Rough figures, taken from calculations and perturbed at random.

Approximate DFT-r2SCAN predicts the segregation energy at the most favorable site for Ru alloyed with Rh (T = 900 K) to be about -0.21 eV.
Within the approximate DFT-r2SCAN approximation, the segregation energy at the most favorable site for Rh alloyed with Zn (T = 450 K) takes the value -0.45 eV.
In the approximate DFT-r2SCAN description of Ta alloyed with Pb (T = 700 K), the segregation energy at the most favorable site is -0.40 eV.
Going by approximate DFT-r2SCAN, the segregation energy at the most favorable site for Rh alloyed with Y (T = 850 K) should be about -1.30 eV.
What does approximate DFT-r2SCAN give for the segregation energy at the most favorable site of Al alloyed with S (T = 600 K)? -1.3 eV.
Here the segregation energy at the most favorable site for Nb in Pt at 400 K is given by approximate DFT-r2SCAN as -0.4 eV.
At the approximate DFT-r2SCAN level, the segregation energy at the most favorable site for Ir in hcp Co at 750 K is about -0.06 eV.
Next is Zn in Au at 450 K, where approximate DFT-r2SCAN puts the segregation energy at the most favorable site at -0.11 eV.
The approximate DFT-r2SCAN number for the segregation energy at the most favorable site of Al alloyed with Cd (T = 500 K) is about -0.58 eV.
